Machine-learning estimates, not calculations

formula; theory; remark; result
tetragonal CoSn2(100) grown on cubic LaRu2(111); surrogate r²SCAN+rVV10; -; separation work 2.52 J/m^2
R-3c LaCuO3(01-12) on Fm-3m HgF2(100); surrogate r²SCAN+rVV10; this method failed a lab check: work of separation; separation work 2.22 J/m^2
Pnnm In4Se3(010) on F-43m AlAs(100); surrogate r²SCAN+rVV10; -; separation work 0.68 J/m^2
cubic YPd3(100) grown on tetragonal MoSi2(001); surrogate r²SCAN+rVV10; -; separation work 4.09 J/m^2
tetragonal WSi2(110) grown on cubic LaMg(110); surrogate r²SCAN+rVV10; -; separation work 2.77 J/m^2
L10 MnPt(101) grown on monoclinic NbSb2(20-1); surrogate r²SCAN+rVV10; -; separation work 2.26 J/m^2
ZrO2-ended BaZrO3(001) (cubic perovskite structure) with a V(110) overlayer; surrogate r²SCAN+rVV10; this method failed a lab check: a work of adhesion's change between two substrates; ideal work of separation (W_sep) 1.95 J/m^2
bcc Na(111) grown on rhombohedral Pt2Te3(0001); surrogate r²SCAN+rVV10; -; separation work 0.76 J/m^2
orthorhombic Ni2Ge(100) grown on hexagonal AuSn(0001); surrogate r²SCAN+rVV10; -; separation work 2.3 J/m^2
oP10-CrB4(100) grown on tetragonal WSi2(101); surrogate r²SCAN+rVV10; -; separation work 4.05 J/m^2
L12 NbRh3(100) grown on rhombohedral Bi2GeTe4(0001); surrogate r²SCAN+rVV10; this method failed a lab check: work of separation; separation work 2.29 J/m^2
trigonal AgScSe2(0001) grown on cubic GaAs(111)B; surrogate r²SCAN+rVV10; -; separation work 1.29 J/m^2
P6322 Ni3N(0001) on Fm-3m Pb(111); surrogate r²SCAN+rVV10; -; separation work 2.59 J/m^2
SnO2-ended BaSnO3(001) (cubic perovskite structure) with a Pb(001) overlayer; surrogate r²SCAN+rVV10; this method failed a lab check: a work of adhesion's change between two substrates; ideal work of separation (W_sep) 0.98 J/m^2
hexagonal Cd(0001) grown on cubic SrPd2(100); surrogate r²SCAN+rVV10; -; separation work 1.98 J/m^2
hexagonal Cd(10-10) grown on L12 VIr3(111); surrogate r²SCAN+rVV10; -; separation work 2.84 J/m^2
cubic BaTe(100) grown on trigonal TiS2(0001); surrogate r²SCAN+rVV10; -; separation work 0.46 J/m^2
hexagonal Pt2Ge(10-10) grown on hexagonal NiSb(10-10); surrogate r²SCAN+rVV10; -; separation work 2.05 J/m^2
Fm-3m LiBr(100) on P-43m Cu3VSe4(100); surrogate r²SCAN+rVV10; -; separation work 0.61 J/m^2
hexagonal Zr(0001) grown on fcc Au(100); surrogate r²SCAN+rVV10; -; separation work 4.15 J/m^2
RuO2(110) (rutile structure) with a Li(110) overlayer; surrogate r²SCAN+rVV10; this method has passed no lab check, and failed one on pairs that react; ideal work of separation (W_sep) 3.53 J/m^2
hexagonal Hf3Al3C5(0001) grown on tetragonal Sr2Nb5O9(001); surrogate r²SCAN+rVV10; -; separation work 2.11 J/m^2
cubic La(100) grown on tetragonal Si3Ge(112) [diamond structure (110)]; surrogate r²SCAN+rVV10; this method failed a lab check: work of separation; separation work 2.8 J/m^2
tetragonal Ta5Si3(110) grown on hexagonal Hf5Al3N(10-10); surrogate r²SCAN+rVV10; -; separation work 3.77 J/m^2